Rough figures, taken from calculations and perturbed at random

We ran approximate HSE06 on a defect pair of carbon-site sulfur and carbon-site oxygen (S(C)–O(C)) in 4H-silicon carbide (P6_3mc) and found that its pair binding energy (O(C)× + S(C)× ⇌ (O(C)–S(C))×, positive = bound) is 1.3 eV.
We ran approximate HSE06 on F on O's site next to interstitial F in monoclinic ZrO2 (P21/c) (remark: F_O–F_i can rearrange into a lower defect; the host may rearrange around F_i(0); F_i can rearrange into a lower defect) and found that its pair binding energy (neutral pair from neutral constituents, positive = bound) is 4.85 eV.
When a defect pair of nitrogen-site sulfur and aluminum-site germanium (S(N)–Ge(Al)) in wurtzite aluminum nitride (P6_3mc) is calculated with approximate HSE06, the pair binding energy (n-type limit, EF = Ec, positive = bound) is 1.43 eV.
When Al on Si's site next to C on O's site in α-quartz SiO2 (P3221) is calculated with approximate HSE06 (remark: Al_Si–C_O(0) has rearranged away from the named sites), the pair binding energy (neutral pair from neutral constituents, positive = bound) is 2.58 eV.
We ran approximate HSE06 on a defect pair of a hydrogen interstitial and hafnium-site lanthanum (H(i)–La(Hf)) in monoclinic hafnium oxide and found that its pair binding energy (EF = Ev + Eg/2, positive = bound) is 0.22 eV.
When a defect pair of oxygen-site nitrogen and zirconium-site lanthanum (N(O)–La(Zr)) in HZO (Pc) (ordered arrangement of the alloy atoms) is calculated with approximate HSE06 (remark: La_Zr–N_O(+4) has rearranged away from the named sites; La_Zr–N_O(+4) may not be converged; the host may rearrange around N_O(+5); N_O(+5) may not be converged), the pair binding energy (La(Zr)′ + N(O)••••• ⇌ (La(Zr)–N(O))••••, positive = bound) is 0.99 eV.
When a defect pair of a nitrogen vacancy and gallium-site cadmium (V(N)–Cd(Ga)) in hexagonal gallium nitride is calculated with approximate HSE06, the pair binding energy (p-type limit, EF = Ev, positive = bound) is 1.23 eV.
When a defect pair of gallium-site silicon and oxygen-site sulfur (Si(Ga)–S(O)) in β-gallium oxide (C2/m) is calculated with approximate HSE06 (remark: S_O–Si_Ga(+5) has rearranged away from the named sites; S_O–Si_Ga(+5) may not be converged; the host may rearrange around S_O–Si_Ga(+5); S_O(+4) may not be converged; the host may rearrange around S_O(+4)), the pair binding energy (S(O)•••• + Si(Ga)• ⇌ (S(O)–Si(Ga))•••••, positive = bound) is -1.59 eV.
We ran approximate HSE06 on a defect pair of aluminum-site yttrium and aluminum-site yttrium (Y(Al)–Y(Al)) in sapphire (alumina) and found that its pair binding energy (EF = Ev + Eg/2, positive = bound) is -0.13 eV.
When a defect pair of substitutional zinc and substitutional germanium (Zn(Si)–Ge(Si)) in c-silicon is calculated with approximate HSE06, the pair binding energy (EF = Ev + Eg/2, positive = bound) is -0.15 eV.
When a defect pair of arsenic-site sulfur and gallium-site copper (S(As)–Cu(Ga)) in zinc-blende gallium arsenide (F-43m) is calculated with approximate HSE06, the pair binding energy (Cu(Ga)′′ + S(As)• ⇌ (Cu(Ga)–S(As))′, positive = bound) is 0.79 eV.